Surrogate-model predictions

orthorhombic IrSi(101) on orthorhombic Ir2Si(010) was studied in ML-r2SCAN+rVV10, where its work of separation (WoS) equals 3.92 J/m^2. Within ML-r2SCAN+rVV10, Pm-3m TmIn3(111) on Fd-3m ZrW2(111) is found to have a work of separation (WoS) of 3.74 J/m^2. Within ML-r2SCAN+rVV10, tetragonal ZrSiS(001) on hexagonal Ti5Si3(10-10) is found to have a work of separation (WoS) of 2.67 J/m^2. rhombohedral Bi3Se4(0001) on orthorhombic ZrGe2(010) was studied in ML-r2SCAN+rVV10, where its work of separation (WoS) equals 1.5 J/m^2.